{"formula": "La₃RuSi₂", "sg": "Pnma, orthorhombic", "xc": "ML-r2SCAN meta-GGA", "width of hyperbolic range [eV]": 0.000}
{"formula": "LaNiIn", "sg": "P6̄2m, hexagonal", "xc": "ML-r2SCAN meta-GGA", "width of hyperbolic range [eV]": 0.000}
{"formula": "Sn₄Sb₂Te", "sg": "R3̄m, rhombohedral", "xc": "ML-r2SCAN+rVV10", "width of hyperbolic range [eV]": 0.000}
{"formula": "NiHf₃S₆", "sg": "R3̄, rhombohedral", "xc": "ML-r2SCAN meta-GGA", "width of hyperbolic range [eV]": 0.000}
{"formula": "Pt5CuZn4", "sg": "P4/mmm", "xc": "ML-r2SCAN meta-GGA", "width of hyperbolic range [eV]": 0.000}
{"formula": "BaYGe₂", "sg": "P4/mmm, tetragonal", "xc": "ML-r2SCAN meta-GGA", "width of hyperbolic range [eV]": 0.000}
{"formula": "Ca₆Cu₃Si₂P₃Au", "sg": "Pc, monoclinic", "xc": "ML-r2SCAN meta-GGA", "width of hyperbolic range [eV]": 0.254}
{"formula": "La₂SiP₄", "sg": "P2₁/m, monoclinic", "xc": "ML-r2SCAN meta-GGA", "width of hyperbolic range [eV]": 1.166}
{"formula": "Zn4ReNi3Pt", "sg": "I-4m2", "xc": "ML-r2SCAN meta-GGA", "width of hyperbolic range [eV]": 0.000}
{"formula": "In2AgZn2Ga2", "sg": "C2/m", "xc": "ML-r2SCAN meta-GGA", "width of hyperbolic range [eV]": 0.000}
{"formula": "CaZrNb₆O₂F₅", "sg": "Cm, monoclinic", "xc": "ML-r2SCAN meta-GGA", "width of hyperbolic range [eV]": 0.161}
{"formula": "MgCoIrSn", "sg": "I-4m2", "xc": "ML-r2SCAN meta-GGA", "width of hyperbolic range [eV]": 0.000}
{"formula": "SrAu₂Bi₄", "sg": "Cmmm, orthorhombic", "xc": "ML-r2SCAN+rVV10", "width of hyperbolic range [eV]": 0.000}
{"formula": "V₂PdB", "sg": "P6₃/mmc, hexagonal", "xc": "ML-r2SCAN meta-GGA", "width of hyperbolic range [eV]": 0.000}
{"formula": "Hf₂WAu", "sg": "P4/mmm, tetragonal", "xc": "ML-r2SCAN meta-GGA", "width of hyperbolic range [eV]": 0.000}
{"formula": "Ti₆Sn₂P₃Pt₆", "sg": "P4̄2m, tetragonal", "xc": "ML-r2SCAN meta-GGA", "width of hyperbolic range [eV]": 0.000}